Crystal; Functional; Shortest distance across the interface [Å]
Rb2CaH4 (001) on top of Rb2Se3 (110); ML-r²SCAN+rVV10; 2.80
AlGa3N4 (010) [wurtzite (11-20)] on top of Pb2O3 (100); ML-r²SCAN+rVV10; 1.82
P-1 Ca2V2O7(101) on R-3c CaCO3(0001); ML-r²SCAN+rVV10; 2.18
Fm-3m LiF(100) on Fm-3m Cu(110), fit 3; ML-r²SCAN+rVV10; 2.23
Sn (100) on top of Cr2AlC (0001), coincidence cell 2; ML-r²SCAN+rVV10; 2.63
Y3TaO7 (010) on top of Ca2SiO4 (100); ML-r²SCAN+rVV10; 2.11
Fddd RuGa2(001) on Pnma Rb2ZnCl4(001), fit 2; ML-r²SCAN+rVV10; 2.62
GaSb (100) on top of NaErS2 (10-14), coincidence cell 2; ML-r²SCAN+rVV10; 2.46
P-6m2 WN(10-12) on Cmc21 WP2(010); ML-r²SCAN+rVV10; 2.33
Pt2Si (100) on top of CaPdF6 (11-20); ML-r²SCAN+rVV10; 1.62
W2B (101) on top of MgGeO3 (010); ML-r²SCAN+rVV10; 1.99
Ta (110) on top of LaInO3 (100); ML-r²SCAN+rVV10; 2.02
ZrS3 (001) on top of AlP (100); ML-r²SCAN+rVV10; 2.31
R-3m RbNdSe2(0001) on F-43m ZnS(110); ML-r²SCAN+rVV10; 3.40
Ag (100) on top of LaB6 (111), coincidence cell 2; ML-r²SCAN+rVV10; 2.35
VH2 (110) on top of Si (110); ML-r²SCAN+rVV10; 1.86
P63/mmc Al5C3N(0001) on Cmcm Ca3VN3(001); ML-r²SCAN+rVV10; 1.97
ScSe (100) on top of TaSb2 (10-1); ML-r²SCAN+rVV10; 2.87
Ag3PSe4 (110) on top of ScN (100); ML-r²SCAN+rVV10; 2.24
Pnma Mg2SiO4(101) on Pm-3m BaCd(100); ML-r²SCAN+rVV10; 2.46
V3Sb (100) on top of In2S3 (001); ML-r²SCAN+rVV10; 2.28
Ho2O3 (100) on top of GaAs (110); ML-r²SCAN+rVV10; 1.85
Sr2NI (0001) on top of InP (111)B; ML-r²SCAN+rVV10; 3.01
GaPO4 (0001) on top of Bi2SiO5 (100); ML-r²SCAN+rVV10; 1.83